Rough figures, taken from calculations and perturbed at random.

The approximate r2SCAN number for the upper limit of the migration energy for three-dimensional diffusion of O migration by the vacancy mechanism in TaN (P-6m2, WC-type, on N's site, paired with a vacancy of N) is about 6.1 eV.
The approximate HSE06 value of the impurity energy at the interface relative to the Si interior for Zn substituting for Ge or Si at the Si0.5Ge0.5/Si(110) heterointerface (sheet concentration of 1.19×10¹⁴ atoms/cm²) (remark: the alloy is an ordered stand-in) is -0.57 eV.
What does approximate PBE0 give for the transition level (+/3+) above E_v of Hf on Ga's site next to a vacancy of O in β-Ga2O3 (C2/m) (remark: Hf_Ga–v_O(+3) has rearranged away from the named sites)? about 2.5 eV.
Approximate HSE06 predicts the binding energy E_b (positive if bound) for neutral defects for Mg on Ti's site next to Y on Ti's site in anatase TiO2 (I41/amd) (remark: the host may rearrange around Mg_Ti–Y_Ti(0)) to be 0.8 eV.
The value we adopt for the approximate HSE06+SOC valence band discontinuity ΔE_v (positive if higher in Si) of Si/Si0.84375Ge0.15625 on Si(001) is about -0.14 eV.
For a complex of the lithium interstitial and a substitutional tin impurity (Li_i–Sn_Si) in elemental silicon, approximate HSE06 gives the binding energy E_b (positive if bound) for neutral defects as -0.44 eV.
[approximate r2SCAN with hybrid band edges] The hole tunneling barrier for the a-Si0.6La0.4O1.8/1L-WSe2 interface (remark: a learned potential made the glass; this method failed its lab check) is 3.0 eV.
